Please note that all values here are machine-learned estimates of the indicated method's results, not actual calculations or measurements. Some random noise has been added.

In this work, the work of adhesion (energy per area to part the interface into relaxed surfaces, leaving the impurity where the energy is lower) for the TiAl(101)-on-tetragonal zirconia-type HfO2(101) interface carrying 1.0e15 Ti atoms per square centimetre (remark: this method failed a lab check: a work of adhesion's change between two substrates) at the ML-estimated r2SCAN+rVV10 level is 3.1 J/m2.
Going by ML-estimated r2SCAN+rVV10, the relaxed separation work (lower of the values for leaving the impurity on the film or on the substrate) for the interface between Mo(110) and B-ended TiB2(0001) (aluminium diboride structure) containing Ti at a dose of 1.1e15 cm^-2 (remark: this method has passed no lab check, and failed one on pairs that react) should be 5.82 J/m2.
What does ML-estimated r2SCAN give for the relaxed adhesion energy (work per area to split the interface, minimized over which surface keeps the impurity) of a film of NiAl(110) on rock salt-type TiC(110) with 5.0e14 Mn atoms per square centimetre at the interface (remark: not checked against measurements)? 2.8 J/m2.
ML-estimated r2SCAN predicts the work of separation (relaxed separated slabs minus the joined interface, per unit area, with the impurity on its preferred side) for Cu(111) deposited over 0.20 ML of N on baddeleyite-type ZrO2(-111) (remark: not checked against measurements) to be 1.09 J/m².
For the separation energy per unit area (after relaxation, impurity kept on the side that minimizes the energy) for the Ti(0001)/rock salt-type HfC(001) stack with H at 2.8 atoms per nm² between the layers (remark: not checked against measurements), the ML-estimated r2SCAN value is 2.9 J/m2.
In ML-estimated r2SCAN, the relaxed work of separation (impurity left on the energetically preferred surface) associated with an interface holding H impurities at 8.4e14 cm⁻² between Fe(110) and Al-ended γ-LiAlO2-type LiAlO2(101) (remark: not checked against measurements) is 1.3 J/m².
